Predictions of a model fitted to DFT (not calculations).

- Sc5ZnGa4 [P4/mmm]: ML-r²SCAN ħω_p (max) 3.43 eV
- orthorhombic zirconium titanium nitride (Zr2TiN4) [Cmc2_1]: ML-r2SCAN+rVV10 stiffness coefficient c13 131 GPa
- triclinic BaNbO(PO4) [P-1]: ML-r²SCAN valence-band separation E_v1 − E_v2 0.343 eV
- rhombohedral Sr-Ag-Au-In compound SrAgAuIn [R3m]: ML-r²SCAN LSPR quality factor −ε′/ε″ (λ = 633 nm) 1.45